A machine-learned model estimated all of the following values to approximate the stated functional; they are not calculations or measurements. Some random noise has been added.

Q: What is the estimated HSE trapping energy (energy released when the neutral cluster binds one more neutral interstitial) for an interstitial platinum atom attached to a dopant-vacancy complex of composition CV in α-Ge? A: 4.5 eV.
According to estimated HSE, the cluster binding energy (isolated neutral vacancy and dopants minus the neutral cluster) for a single CTe2V defect in diamond cubic Si (Fd3̄m) equals 6.66 eV.
The estimated HSE result for the total complex binding energy (summed formation energies of the neutral constituents minus that of the neutral cluster) of a vacant site bordered by two Zn and two Sb in substitutional positions in diamond cubic Si is 7.2 eV.
Estimated interfacial work of separation for NiAl(110) bonded to ThO₂(111) with chlorine at 6.3 atoms per nm² in between (remark: this method failed a lab check: a work of adhesion's change between two substrates) (estimated r2SCAN+rVV10): 0.3 J/m^2.
[estimated r²SCAN] The segregation energy (negative when the best interface site is more stable than a site inside the semiconductor) for the Hf_i defect at the junction of HfGe₂ and Si(110) (remark: an idealized interface) is about -2.1 eV.
The estimated r²SCAN functional places the segregation energy (dopant energy at the best interface site minus that inside the semiconductor) for the niobium interstitial in the interfacial region of Pt₂Ge/Ge(111) (remark: an idealized interface) at -2.2 eV.
In the estimated HSE description of the Mg3AsV cluster in diamond-cubic Ge (Fd-3m), the total binding energy (energy released on assembling the neutral cluster from isolated neutral defects) is 4.6 eV.
Estimated r²SCAN predicts the dopant segregation energy (positive if the dopant prefers the semiconductor interior to every interface site) for an interstitial palladium atom sitting between the Co film and the Si(001) surface (remark: an idealized interface) to be -1.9 eV.
Result for a single palladium interstitial in the interfacial region of NbSi₂ (CrSi2 type)/SiGe(110) (remark: an idealized interface), estimated r²SCAN level, interfacial dopant segregation energy: about -1.7 eV.
The estimated r²SCAN result for the relaxed separation work of Cr(110) on VSi-terminated V₃Si(001) with 0.25 ML of carbon trapped beneath the film (remark: not checked against measurements) is 4.9 J/m^2.
Within the estimated HSE approximation, the binding energy E_b (neutral defects, energy released on pairing) for an O_S-Sc_W pair in tungstenite (tungsten(IV) sulfide) (P6₃/mmc) takes the value 1.1 eV.
For the Sb–Pd complex (Sb(B)–Pd(i)) in hexagonal boron nitride, the estimated HSE E_b for neutral defects (> 0 is attractive) is 2.0 eV.
Evaluating the segregation energy (negative when the best interface site is more stable than a site inside the semiconductor) for the ReSi/Si(111) interface with tellurium on a host lattice site (remark: an idealized interface) with estimated r²SCAN gives about -1.3 eV.
For a film of Ag(111) on α-cristobalite-type SiO₂(111) with 11.4 atoms of chromium per square nanometre at the interface (remark: not checked against measurements), the relaxed separation work at the estimated r²SCAN level of theory is 1.31 J/m^2.
Entry for Fe(110) on BaO-terminated BaSnO₃(001) with 1.3e15 atoms/cm² of sulfur between them (remark: this method failed a lab check: a work of adhesion's change between two substrates): estimated r2SCAN+rVV10 work of adhesion (energy per area to part the interface into relaxed surfaces, leaving the impurity where the energy is lower) = 0.4 J/m^2.
Within estimated HSE, the binding energy for neutral defects (positive if bound) for the Zr_i-Pd_i complex in zinc-blende ZnTe comes to 1.3 eV.
